Compound  Symmetry  System  Theory  Remark  Result
CuTiAsS4  Pmma  -  ML-r2SCAN  -  shear modulus G 29.2 GPa
CaRaH₂Br₂  P4mm, no. 99  -  ML-r2SCAN  -  conduction-band effective mass 0.51 mₑ
amorphous As20Ge40Te40  -  -  ML-r2SCAN  a learned potential made the glass  static dielectric constant 26.1
glassy Ge₀.₃₄P₀.₂₈Se₀.₂₂Ag₀.₁₆  -  -  ML-r2SCAN with HSE06's shift  a learned potential made the glass; this method failed a lab check  predicted optical band gap Eg from the Tauc plot 0.49 eV
W(110)/ZnF₂(100) (rutile structure) interface  -  -  ML-r2SCAN+rVV10  this method failed a lab check  interface separation energy 1.57 J m-2
K₈Tl₅ZnIn₅  P2₁, no. 4  -  ML-HSE06  -  predicted E_gap 0.47 eV
lanthanum tantalate  C2/c, no. 15  lanthanum self-interstitial  ML-HSE06  further charges may be stable  (+/0) level relative to the valence band maximum 4.71 eV
Cs₂PbZnO₄  Pc, no. 7  -  ML-r2SCAN  -  formation energy from the elements -1.39 eV per atom
Nd6Si4S17  P-1  (001) surface  ML-r2SCAN  4f levels left out  valence band maximum below the vacuum level 6.13 eV
Ni8Sc  I4/mmm  (310) surface  ML-r2SCAN  -  surface energy per unit area 2.27 J m-2
a-SiO₂/a-HfO₂ interface with Po–Ti oxide interlayer (cation ratio 50:50)  -  -  ML-r2SCAN  a learned potential made the glass; this method failed a lab check; the HfO2 is largely crystalline  Vth shift -0.741 V
CuAu(101)/GeO₂(100) (rutile structure) interface  -  -  ML-r2SCAN+rVV10 with HSE06 band edges  -  Schottky barrier Φn -0.24 eV
Sr3Pd7Sn2  R-3m  (10-14) surface  ML-r2SCAN  -  surface energy per unit area 0.94 J m-2
Cs₂LaF₅  Pnma, no. 62  -  ML-r2SCAN  -  high-frequency dielectric constant 2.34
amorphous Ga17As3S80  -  -  ML-r2SCAN+D3  a learned potential made the glass  ΔE_form -0.19 eV per atom
Sc₂Ti₂O₇  Fd3̄m, no. 227  paired Ti-on-Sc and Sc-on-Ti antisites, charge: 0  ML-r2SCAN  -  formation energy of a close antisite pair 1.22 eV
Ga₅Cu₃Ni₂S₁₀  I4̄2m, no. 121  sulfur antisite on the gallium site  ML-HSE06  further charges may be stable  (+/0) level relative to the valence band maximum 0.13 eV
Ba₂Zn₄Sb₈Pd  Cm, no. 8  -  ML-r2SCAN+rVV10  -  formation energy from the elements -0.44 eV per atom
glassy As₀.₃₅Se₀.₂₆Ge₀.₂₃S₀.₁₆  -  -  ML-r2SCAN with HSE06's shift  a learned potential made the glass; this method failed a lab check  predicted optical band gap Eg from the Tauc plot 1.27 eV
monolayer ZrSe3 on Sb(0001)  -  -  ML-r2SCAN+rVV10 with HSE06 band edges  this method failed a lab check  Schottky barrier Φn 0.40 eV
BaGe3S4  Pm  -  ML-TASK  -  predicted E_gap 1.73 eV
Ca2ScInAsPO10  P-1  -  ML-HSE06+D3  -  predicted E_gap 5.31 eV
Tb(101̄0) (P6₃/mmc) on GaP(110) (F4̄3m)  -  -  ML-r2SCAN+rVV10 with HSE06 band edges  this method failed a lab check; 4f levels left out  Schottky barrier Φn 1.16 eV
(101̄1) MgWN₂ surface  R3̄m, no. 166  -  ML-PBEsol  -  E_vac − EF 3.41 eV